Surrogate-model predictions for possibly hypothetical materials (not first-principles results):

- crystalline Ta3HfN4 on amorphous SiO2: ML-r2SCAN (remark: a learned potential made the glass) W_sep (unrelaxed) 0.5 J m⁻²
- Zn4Te3Se (I-42m), temperature: 300: ML-r2SCAN+rVV10 mean κ_lat at 300 K with no phonon–isotope scattering (r2SCAN phonon BTE) 13 W/m-K